Calculated results with some random noise added

monoclinic HfO2 (space group P21/c), Si on Hf's site next to interstitial H by approximate HSE06 => ε(+1/-1) − E$_v$ 3.58 eV
gallium phosphide, Cr$_{i}$ diffusion, charge state +1, unpaired electrons: 5 by approximate r2SCAN => 3D migration barrier 0.61 eV
alpha-alumina, Si–Si defect pair (SiAl–SiAl) by approximate HSE06 => association energy for (Si$_{Al}$–Si$_{Al}$)′′ from Si$_{Al}$′ + Si$_{Al}$′ (isolated defects minus complex) 1.91 eV
wurtzite AlN (space group P63mc), Hf on Al's site next to interstitial H by approximate HSE06 => association energy for (Hf$_{Al}$–H$_{i}$)$^{••}$ from Hf$_{Al}^{•}$ + H$_{i}^{•}$ (isolated defects minus complex) -0.58 eV